Surrogate-model predictions

Task: estimate the estimated DFT-HSE06 result for magnesium on the boron site next to zinc on the boron site in c-BN.
Answer: E_b for (Mg(B)–Zn(B))^-2 formed from Mg(B)^-1 + Zn(B)^-1 (positive means attraction) -1.03 eV

Q: What does ML-estimated DFT-HSE06 give for a pair made of a C substitutional on In and vanadium at an interstitial site in bixbyite indium oxide?
A: The E_b for (C(In)–vanadium(i))^+4 formed from C(In)^+1 + vanadium(i)^+3 (positive means attraction) is 0.66 eV.

Q: What does ML-predicted DFT-HSE06 give for the Mn–Ga complex (Mn(Ga)–Ga(i)) in beta-gallium oxide (No. 12)?
A: The E_b for (Mn(Ga)–Ga(i))^+4 formed from Mn(Ga)^+1 + Ga(i)^+3 (positive means attraction) is -0.59 eV.

Task: estimate the ML-estimated DFT-HSE06 result for Fe on Zr's site next to a vacancy of O in monoclinic ZrO2 (P21/c) (remark: shallow levels aren't counted).
Answer: (+3/+2) defect level above the top of the valence band 0.33 eV

Q: What does surrogate DFT-HSE06 give for the Ag–O complex (Ag(Si)–O(Si)) in diamond cubic silicon (remark: shallow levels aren't counted)?
A: The (0/−1) defect level above the top of the valence band is 0.83 eV.

Task: estimate the ML-DFT-HSE06 result for Ag on In's site next to a vacancy of In in zinc-blende InP (F-43m) (remark: shallow levels aren't counted).
Answer: (−1/−2) defect level above the top of the valence band 0.87 eV

Q: What does ML-predicted DFT-r2SCAN give for diffusion of interstitial vanadium in zinc-blende aluminum arsenide (No. 216) (+2 charge state)?
A: The migration barrier is 1.68 eV.

Task: estimate the ML-DFT-r2SCAN result for Li migration by the vacancy mechanism in ZrN (Fm-3m) (rock-salt, on Zr's site, paired with a vacancy of Zr).
Answer: migration barrier 3 eV

Task: estimate the ML-predicted DFT-HSE06 result for the C–Mg complex (C(O)–Mg(Ti)) in rutile (titanium dioxide) (remark: shallow levels aren't counted).
Answer: (+2/−3) defect level above the top of the valence band 2.81 eV

Task: estimate the surrogate DFT-HSE06 result for As on Ge's site next to interstitial Na in diamond-cubic Ge (Fd-3m) (remark: shallow levels aren't counted).
Answer: (+2/0) defect level above the top of the valence band 0.54 eV

Q: What does ML-estimated DFT-HSE06 give for the Fe–Ta complex (Fe(Hf)–Ta(Zr)) in ordered Hf0.5Zr0.5O2 (No. 7) (ordered alloy)?
A: The E_b for neutral pair from neutral constituents (positive means attraction) is 3.9 eV.

Task: estimate the surrogate DFT-HSE06 result for diffusion of interstitial N in corundum alumina (No. 167) (+1 charge state).
Answer: migration barrier 2.82 eV

Q: What does estimated DFT-HSE06 give for diffusion of interstitial Re in bixbyite scandium oxide (No. 206) (+1 charge state)?
A: The migration barrier is 2.17 eV.

Q: What does ML-predicted DFT-HSE06 give for C on Se's site next to Mg on W's site in 2H-WSe2 (P63/mmc) (remark: shallow levels aren't counted)?
A: The (−2/−3) defect level below the bottom of the conduction band is 0.16 eV.

Task: estimate the estimated DFT-HSE06 result for the F–K complex (F(O)–K(i)) in hexagonal lanthanum oxide (No. 164).
Answer: E_b for (F(O)–K(i))^+2 formed from F(O)^+1 + K(i)^+1 (positive means attraction) -0.08 eV

Q: What does ML-estimated DFT-HSE06 give for the Ge–Ni complex (Ge(Ga)–Ni(Ga)) in wurtzite gallium nitride (No. 186) (remark: shallow levels aren't counted)?
A: The (+1/0) defect level above the top of the valence band is 0.5 eV.

Q: What does ML-predicted DFT-HSE06 give for the Al–As complex (Al(W)–As(S)) in 2H-tungsten disulfide?
A: The E_b for E_F at midgap (positive means attraction) is -0.42 eV.

Q: What does ML-estimated DFT-HSE06 give for the In–Ta complex (In(Zn)–Ta(Zn)) in zincite (zinc oxide)?
A: The E_b for E_F at the CBM (positive means attraction) is -0.4 eV.

Task: estimate the surrogate DFT-r2SCAN result for Si-vacancy-assisted migration of Si-site W in 3C-silicon carbide (No. 216) (neutral).
Answer: migration barrier 4.89 eV

Q: What does ML-predicted DFT-HSE06 give for the Be–In complex (Be(La)–In(Al)) in rhombohedral perovskite lanthanum aluminate (remark: shallow levels aren't counted)?
A: The (+3/+2) defect level above the top of the valence band is 0.07 eV.

Task: estimate the ML-DFT-HSE06 result for the Ag–C complex (Ag(Si)–C(Si)) in zinc-blende Si0.5Ge0.5 (ordered alloy).
Answer: E_b for E_F at the VBM (positive means attraction) 0.34 eV

Q: What does ML-estimated DFT-HSE06 give for the Ga–Lu complex (Ga(Mg)–Lu(Mg)) in magnesium oxide (No. 225) (remark: shallow levels aren't counted)?
A: The (+2/0) defect level above the top of the valence band is 5.11 eV.

Task: estimate the ML-estimated DFT-HSE06 result for the La–vacancy complex (La(Al)–V(Al)) in wurtzite aluminum nitride (No. 186) (remark: shallow levels aren't counted).
Answer: (−1/−2) defect level above the top of the valence band 2.53 eV

Q: What does ML-predicted DFT-HSE06 give for the Sr–Be complex (Sr(Zn)–Be(i)) in cubic zinc sulfide (remark: shallow levels aren't counted)?
A: The (+2/0) defect level above the top of the valence band is 2.54 eV.

Q: What does ML-predicted DFT-HSE06 give for the Ti–Ti complex (Ti(Ga)–Ti(In)) in IGZO (No. 10) (ordered alloy)?
A: The E_b for E_F at the CBM (positive means attraction) is -0.17 eV.

Task: estimate the ML-predicted DFT-HSE06 result for diffusion of interstitial vanadium in cuprite cuprous oxide (No. 224) (+4 charge state).
Answer: migration barrier 0.84 eV

Task: estimate the ML-estimated DFT-HSE06 result for the F–Mo complex (F(Te)–Mo(Cd)) in zinc-blende cadmium telluride (No. 216).
Answer: E_b for (F(Te)–Mo(Cd))^-1 formed from F(Te)^-1 + Mo(Cd)^0 (positive means attraction) 0.49 eV

Q: What does surrogate DFT-HSE06 give for the Cu–La complex (Cu(Sr)–La(Ti)) in tetragonal strontium titanate?
A: The E_b for (Cu(Sr)–La(Ti))^0 formed from Cu(Sr)^0 + La(Ti)^0 (positive means attraction) is 0.92 eV.

Task: estimate the estimated DFT-HSE06 result for the F–Si complex (F(O)–Si(O)) in quartz (silica) (No. 154) (remark: shallow levels aren't counted).
Answer: (+2/+1) defect level above the top of the valence band 1.65 eV

Task: estimate the ML-DFT-HSE06 result for the C–Mo complex (C(Se)–Mo(Zn)) in cubic zinc selenide.
Answer: E_b for (C(Se)–Mo(Zn))^+1 formed from C(Se)^-1 + Mo(Zn)^+2 (positive means attraction) 1.58 eV

Q: What does surrogate DFT-HSE06 give for the Sn–H complex (Sn(Si)–H(i)) in beta-silicon nitride (No. 176) (remark: shallow levels aren't counted)?
A: The (+1/−1) defect level above the top of the valence band is 2.87 eV.

Task: estimate the ML-DFT-HSE06 result for the Br–Se complex (Br(Sb)–Se(Sb)) in zinc-blende gallium antimonide (remark: shallow levels aren't counted).
Answer: (+2/+1) defect level above the top of the valence band 0.19 eV